ML estimates for real and hypothetical materials (not first-principles results):

ML-r2SCAN+rVV10 run on orthorhombic ZnSb(100)/orthorhombic Na2S5(011) junction, coincidence cell 3 (remark: this method failed a lab check) finished: work of separation = 0.34 J/m²
ML-r2SCAN+rVV10 run on Fddd TiSi2(001) on P63mc CdSe(10-10) (remark: this method failed a lab check) finished: work of separation = 1.03 J/m²
ML-r2SCAN+rVV10 run on C15 LuIr2(111)/cubic C(111) junction, coincidence cell 2 (remark: this method failed a lab check) finished: work of separation = 5.83 J/m²
ML-r2SCAN+rVV10 run on cubic LaMg(100)/PbFCl-type NdSF(001) junction (remark: this method failed a lab check) finished: work of separation = 1.43 J/m²
ML-r2SCAN+rVV10 run on fcc Pt(111)/antifluorite Rh2P(111) junction (remark: this method failed a lab check) finished: work of separation = 3.37 J/m²
ML-r2SCAN+rVV10 run on tetragonal Zr3Te(110)/zircon-type ZrSiO4(110) junction (remark: this method failed a lab check) finished: work of separation = 2.04 J/m²
ML-r2SCAN+rVV10 run on R-3m MgAl2Se4(0001) on P3221 SiO2(10-11), fit 3 (remark: this method failed a lab check) finished: work of separation = 0.57 J/m²
ML-r2SCAN+rVV10 run on orthorhombic ThSe2(100)/monoclinic AlGa3N4(010) [wurtzite (11-20)] junction (remark: this method failed a lab check) finished: work of separation = 0.72 J/m²
ML-r2SCAN+rVV10 run on monoclinic Ga4GeO8(20-1)/trigonal La2O2S(0001) junction (remark: this method failed a lab check) finished: work of separation = 0.78 J/m²
ML-r2SCAN+rVV10 run on Pm-3m SmRh(100) on P-3m1 Mg3Sb2(0001) (remark: this method failed a lab check) finished: work of separation = 2.65 J/m²
ML-r2SCAN+rVV10 run on L21 Co2FeAl(100)/cubic FeS2(100) junction (remark: this method failed a lab check) finished: work of separation = 2.88 J/m²
ML-r2SCAN+rVV10 run on cubic SrF2(110)/rhombohedral BaSiF6(11-20) junction (remark: this method failed a lab check) finished: work of separation = 0.52 J/m²